Rough figures, taken from calculations and perturbed at random

Task: estimate the approximate HSE06 result for the C–Na complex (C_Si–Na_i) in Si (remark: the host may rearrange around C_Si–Na_i(0)).
Answer: association energy for neutral defects (energy cost of separating the pair) 0.26 eV

Task: estimate the approximate HSE06 result for the Mg–O complex (Mg_Si–O_i) in 4H-SiC.
Answer: association energy for Mg_Si^2- + O_i^0 ⇌ (Mg_Si-O_i)^2- (energy cost of separating the pair) 0.27 eV

Task: estimate the approximate HSE06 result for the N–Sc complex (N_O–Sc_Hf) in o-HfO2 in Pca2_1, orthorhombic.
Answer: association energy for N_O^- + Sc_Hf^- ⇌ (N_O-Sc_Hf)^2- (energy cost of separating the pair) -0.94 eV

Q: What does approximate HSE06 give for the Ge–vacancy complex (Ge_Si–V_Si) in quartz (SiO2) in P3_221, trigonal (remark: a lower state of Ge_Si–v_Si(+1) may be missing; Ge_Si–v_Si can rearrange into a lower defect)?
A: The association energy for Ge_Si^0 + V_Si^0 + h⁺ ⇌ (Ge_Si-V_Si)^+ (energy cost of separating the pair) is 1.6 eV.

Q: What does approximate HSE06 give for the Ga–F complex (Ga_Zr–F_i) in monoclinic ZrO2 (remark: F_i can rearrange into a lower defect)?
A: The association energy for Ga_Zr^- + F_i^- ⇌ (Ga_Zr-F_i)^2- (energy cost of separating the pair) is 0.13 eV.